# Estimates from a network trained on simulations for materials that may not exist (not simulated directly)

BaNd2HgS5 (I4/mcm)
functional: ML-r2SCAN shifted to the HSE06 gap
RI (long-wavelength limit): 2.6

K₂Li₂IrO₄ (C2/m, No. 12)
functional: ML-r2SCAN shifted to the HSE06 gap
RI (long-wavelength limit): 2.1